Approximate values from a learned model for known or invented materials

Mn₆BeAg₆OsAu₉ in P3̄m1, trigonal | ML-DFT-r2SCAN | imaginary dielectric function ε_2 (interband only) at 0.5 eV 97
AgAlP₂Te₆ in Pccn, orthorhombic | ML-r2SCAN+rVV10 | highest LO phonon frequency at Γ 393 cm^-1
CaHf₁₅O₃₁ in P1, triclinic | ML-DFT-r2SCAN | energy separation to the next conduction band 0.1 eV
In₃NiRh₂Sn₃ in P6̄2m, hexagonal | ML-DFT-r2SCAN | imaginary dielectric function ε_2 (interband only) at 0.5 eV 62
V3Si5Ge2O20 in I41/amd | ML-r2SCAN+rVV10 | estimated E_g^dir 1.0 eV
RbScMo2O8 in Pbcn, Sc on Mo's site | ML-r2SCAN with HSE06 band edges (remark: further charges may be stable) | (-1/0) level's depth below the conduction band minimum 2.1 eV
Sr₆Si₇Ni₈Ru in Pm, monoclinic | ML-DFT-r2SCAN | net spin moment 0.00 μB per atom
Sr₄TcO₆ in Cc, monoclinic | ML-DFT-r2SCAN | electron effective mass along the c axis 7 m_e